Surrogate-model predictions for materials that may not exist (not first-principles results).

At the ML-r²SCAN level, ReAs8Ir3Se4 (space group Cmcm) shows a formation energy with SOC of -0.31 eV/atom.